Surrogate-model predictions

V3B4 (001) on Co2MnGa (110) | surrogate r2SCAN+rVV10 | work per unit area to separate the interface into two free surfaces 4.8 J/m^2
Cu (111) on TbZn (110) | surrogate r2SCAN+rVV10 | work per unit area to separate the interface into two free surfaces 2.8 J/m^2
cubic La (111) on CaCd2As2 (0001) | surrogate r2SCAN+rVV10 (remark: this method failed a lab check: work of separation) | work per unit area to separate the interface into two free surfaces 1.8 J/m^2
V2AlC (0001) on monoclinic MoO2 (10-1) | surrogate r2SCAN+rVV10 | work per unit area to separate the interface into two free surfaces 4.7 J/m^2
HfSi2 (010) on Cu3Au (100) | surrogate r2SCAN+rVV10 | work per unit area to separate the interface into two free surfaces 4.4 J/m^2
VNi3 (001) on MoSe2 (0001) | surrogate r2SCAN+rVV10 (remark: this method failed a lab check: work of separation) | work per unit area to separate the interface into two free surfaces 1.5 J/m^2
ScS (100) on B (10-11) | surrogate r2SCAN+rVV10 (remark: this method failed a lab check: work of separation) | work per unit area to separate the interface into two free surfaces 2.4 J/m^2
ScSb (100) on MgSb2O6 (001) | surrogate r2SCAN+rVV10 (remark: this method failed a lab check: work of separation) | work per unit area to separate the interface into two free surfaces 2.5 J/m^2